Surrogate-model predictions

monoclinic ZrO2 (P21/c), Ge on Zr's site next to interstitial Na by estimated hybrid DFT (HSE06) → complex binding energy (energy released on pairing) for Ge_{Zr}^0 + Na_{i}^+1 ⇌ (Ge_{Zr}-Na_{i})^+1 0.53 eV
ordered Hf0.5Zr0.5O2 (Pc, No. 7), rhenium–germanium complex (Re_{Zr}–Ge_{Zr}), an ordered alloy by ML-predicted hybrid DFT (HSE06) (remark: shallow levels aren't counted) → (+3/+2) defect level below the bottom of the conduction band 2.95 eV
HfO2 (Pca21, No. 29), nickel–nitrogen complex (Ni_{Hf}–N_{O}) by ML-estimated hybrid DFT (HSE06) → complex binding energy (energy released on pairing) for Fermi level in the middle of the gap -0.22 eV
c-Si, boron–arsenic complex (B_{Si}–As_{Si}) by estimated hybrid DFT (HSE06) → complex binding energy (energy released on pairing) for neutral defects 1.51 eV
4H-SiC (P63mc, No. 186), vacancy–indium complex (V_{Si}–In_{Si}) by estimated hybrid DFT (HSE06) → complex binding energy (energy released on pairing) for In_{Si}^-1 + V_{Si}^0 ⇌ (In_{Si}-V_{Si})^-1 0.16 eV
theta-Al2O3, titanium–tin complex (Ti_{Al}–Sn_{Al}) by ML-hybrid DFT (HSE06) → complex binding energy (energy released on pairing) for Sn_{Al}^-1 + Ti_{Al}^0 ⇌ (Sn_{Al}-Ti_{Al})^-1 0.38 eV
β-Ga2O3, zinc–germanium complex (Zn_{Ga}–Ge_{Ga}) by ML-estimated hybrid DFT (HSE06) → complex binding energy (energy released on pairing) for neutral defects 3.72 eV
AlN (P63mc), S migration by the interstitial mechanism, wurtzite, charge +2 by ML-estimated DFT (r2SCAN) → migration barrier 1.69 eV
hexagonal La2O3 (P-3m1), Ge on La's site next to Sc on La's site by estimated hybrid DFT (HSE06) → complex binding energy (energy released on pairing) for Ge_{La}^+1 + Sc_{La}^+1 ⇌ (Ge_{La}-Sc_{La})^+2 0.35 eV
c-BN, oxygen–lithium complex (O_{N}–Li_{B}) by surrogate hybrid DFT (HSE06) (remark: shallow levels aren't counted) → (0/-1) defect level above the top of the valence band 1.01 eV
3C-GaP, molybdenum–indium complex (Mo_{Ga}–In_{Ga}) by surrogate hybrid DFT (HSE06) → complex binding energy (energy released on pairing) for In_{Ga}^0 + Mo_{Ga}^-1 ⇌ (In_{Ga}-Mo_{Ga})^-1 0.06 eV
quartz (SiO2) (P3221, No. 154), copper–germanium complex (Cu_{i}–Ge_{Si}) by surrogate hybrid DFT (HSE06) (remark: shallow levels aren't counted) → (+2/+1) defect level above the top of the valence band 1.32 eV
C (Fd-3m), S migration by the interstitial mechanism, diamond-cubic, charge -2 by estimated DFT (r2SCAN) → migration barrier 4.28 eV